Approximate values: calculated results with some random noise added.

Turning to In on Hf's site next to Sc on Hf's site in monoclinic HfO2 (P21/c), the approximate r²SCAN lowest energy found at a separation of 4.54 Å relative to the nearest-neighbor pair (charge state -2) amounts to -0.24 eV.
If you need the lowest energy found at a separation of 4.78 Å relative to the nearest-neighbor pair (charge state +2) for Si on B's site next to Si on B's site in cubic BAs (F-43m), approximate r²SCAN gives about -0.20 eV.
Method: approximate r²SCAN; property: lowest energy found at a separation of 4.07 Å relative to the nearest-neighbor pair (charge state -1); structure: a Ta–C defect pair (Ta$_\text{Hf}$–C$_\text{O}$) in o-hafnium oxide (Pca2$_1$, #29); value: 0.66 eV.
The approximate r²SCAN value of the lowest energy found at a separation of 3.83 Å relative to the nearest-neighbor pair (charge state +2) for a F–B defect pair (F$_\text{O}$–B$_\text{Be}$) in wurtzite beryllium oxide (remark: B_Be–F_O can rearrange into a lower defect) is -0.48 eV.
Note on a B–B defect pair (B$_\text{Si}$–B$_\text{Ge}$) in zinc blende SiGe (F$\bar{4}$3m, #216, ordered alloy): lowest energy found at a separation of 4.6 Å relative to the nearest-neighbor pair (charge state -2) with approximate r²SCAN is -0.54 eV.
The lowest energy found at a separation of 4.5 Å relative to the nearest-neighbor pair (charge state -1) for a Zn–In defect pair (Zn$_\text{Ga}$–In$_\text{Ga}$) in wurtzite gallium nitride, according to approximate r²SCAN, is 0.09 eV.
The table lists the approximate r²SCAN lowest energy found at a separation of 4.6 Å relative to the nearest-neighbor pair (charge state -1) for a Re–C defect pair (Re$_\text{W}$–C$_\text{S}$) in 2H-tungsten disulfide as about 0.61 eV.
Within the approximate r²SCAN approximation, the lowest energy found at a separation of 4.37 Å relative to the nearest-neighbor pair (charge state +2) for a Zr–Ti defect pair (Zr$_\text{Al}$–Ti$_\text{Al}$) in wurtzite aluminum nitride (P6$_3$mc, #186) takes the value 0.01 eV.
Within the approximate r²SCAN approximation, the lowest energy found at a separation of 4.01 Å relative to the nearest-neighbor pair (charge state 0) for N on O's site next to P on Si's site in ZrSiO4 (I41/amd) takes the value about 0.50 eV.
The lowest energy found at a separation of 4.64 Å relative to the nearest-neighbor pair (charge state 0) for a vacancy–C defect pair (Vac$_\text{O}$–C$_\text{O}$) in c-indium oxide, according to approximate r²SCAN, is 1.48 eV.
Approximate r²SCAN | a Nb–F defect pair (Nb$_\text{Zr}$–F$_\text{O}$) in baddeleyite (zirconia) | lowest energy found at a separation of 4.81 Å relative to the nearest-neighbor pair (charge state +2) | -0.31 eV
As for a C–Al defect pair (C$_\text{Ga}$–Al$_\text{Ga}$) in wurtzite gallium nitride (P6$_3$mc, #186), the lowest energy found at a separation of 4.5 Å relative to the nearest-neighbor pair (charge state +1) with approximate r²SCAN comes out at about 0.02 eV.
According to approximate r²SCAN, the lowest energy found at a separation of 4.78 Å relative to the nearest-neighbor pair (charge state +3) for a vacancy–Hf defect pair (Vac$_\text{O}$–Hf$_\text{In}$) in bixbyite indium oxide equals about -0.76 eV.
Method: approximate r²SCAN; property: lowest energy found at a separation of 4.18 Å relative to the nearest-neighbor pair (charge state +1); structure: a vacancy–Mg defect pair (Vac$_\text{O}$–Mg$_\text{Sc}$) in cubic scandium oxide (Ia$\bar{3}$, #206); value: 0.57 eV.
The entry for In on Hf's site next to N on O's site in monoclinic HfO2 (P21/c) records the approximate r²SCAN lowest energy found at a separation of 3.84 Å relative to the nearest-neighbor pair (charge state -2) as about -0.17 eV.
According to approximate r²SCAN, the lowest energy found at a separation of 4.5 Å relative to the nearest-neighbor pair (charge state -1) for an In–Be defect pair (In$_\text{Ga}$–Be$_\text{Ga}$) in hexagonal gallium nitride equals about 0.26 eV.
For Mg on Si's site next to Si on C's site in 4H-SiC (P63mc), the lowest energy found at a separation of 3.15 Å relative to the nearest-neighbor pair (charge state -2) at the approximate r²SCAN level of theory is -0.73 eV.
For the lowest energy found at a separation of 4.52 Å relative to the nearest-neighbor pair (charge state 0) for a Sb–Ga defect pair (Sb$_\text{Si}$–Ga$_\text{Si}$) in diamond cubic silicon, the approximate r²SCAN value is 0.43 eV.
